| Compound | Symmetry | Case | Theory | Remark | Result |
|---|---|---|---|---|---|
| ReZnN3 | P-1, triclinic | Nb replacing Zn (Nb_{Zn}) | ML-r²SCAN with HSE06 band edges | further charges may be stable | transition level above valence band (+1/0) 2.0 eV |
| V (110)/rhombohedral oxyfluoride-structured YOF (0001) interface | - | - | ML-r²SCAN+rVV10 | this method failed a lab check | work of separation 0.7 J/m² |
| Cr4MnBeS8 | F-43m, cubic | - | ML-r²SCAN | - | hole mass 2.4 m_e |
| Cr6MoS8 | R-3, rhombohedral | - | ML-r²SCAN | - | bulk modulus 64 GPa |
| Pt5Mo | Cmmm, orthorhombic | - | ML-r²SCAN | - | estimated band gap 0.0 eV |
| Ge6H4N2S3 | Cc, monoclinic | - | ML-HSE06 | - | estimated band gap 2.5 eV |
| CaV2F12 | P-1 | - | ML-r²SCAN+rVV10 | - | shear modulus 10 GPa |
| Hf (0001)/cubic perovskite-structured SrMoO3 (110) interface | - | - | ML-r²SCAN+rVV10 | this method failed a lab check | work of separation 3.5 J/m² |
| SnPd2 | P4/nmm, tetragonal | - | ML-HSE06 | - | estimated band gap 0.0 eV |
| Rh2Sb on c-BN (001) | - | - | ML-r²SCAN with HSE06 band edges | this method failed a lab check | electron barrier 3.7 eV |
| Cu2HgPTe2S2 | C2 | Cu vacancy, in the growth that favours it most | ML-r²SCAN with HSE06 band edges | further charges may be stable | formation energy with Fermi level in mid gap 0.1 eV |
| In0.375Ga0.625P0.5Sb0.5/In0.1875Ga0.8125As0.875P0.125 heterostructure (substrate: GaAs(110)) | - | - | ML-HSE06+SOC | this method failed a lab check | electron barrier from the first layer into the second 0.0 eV |
| V2AlC on ZnS(001) | - | - | ML-r²SCAN | - | interface energy 0.4 J/m² |
| amorphous SiO2/HfO2 with a mixed-oxide dipole layer (50% B, 50% Gd) | - | - | ML-r²SCAN | a learned potential made the glass; this method failed a lab check; the HfO2 is largely crystalline | threshold shift -0.32 V |
| Hf8Ru8BaAg7S32(001) surface | Fmm2, orthorhombic | - | ML-r²SCAN | - | surface energy 0.5 J/m² |
| glassy Ga29Se34S37 | - | - | ML-r²SCAN+D3 | a learned potential made the glass | formation energy -0.4 eV/atom |